- K3MgH5 (I4/mcm): ML-r2SCAN+rVV10 shifted to the HSE06 gap ν$_d$ 23
- Rb$_2$(HF)(BF$_4$)F (Cm): ML-r2SCAN shifted to the HSE06 gap ν$_d$ 123
- TiGeF6 (P213): ML-r2SCAN shifted to the HSE06 gap ν$_d$ 28
- C$_9$H$_{14}$N$_3$O$_{10}$S$_3$Dy (P-1): ML-r2SCAN+rVV10 shifted to the HSE06 gap ν$_d$ 27
- Rb$_2$Mg(SeO$_3$)$_2$ (R-3m): ML-r2SCAN shifted to the HSE06 gap ν$_d$ 44
- La$_4$Zn$_2$Pb$_2$SeS$_8$ (P222): ML-r2SCAN shifted to the HSE06 gap + spin-orbit coupling ν$_d$ 8
- cadmium chloride (CdCl$_2$) (P4$_2$/nmc): ML-r2SCAN+rVV10 shifted to the HSE06 gap ν$_d$ 35
- Lu3FeMo2O12 (C2/c): ML-r2SCAN+U shifted to the HSE06 gap ν$_d$ 20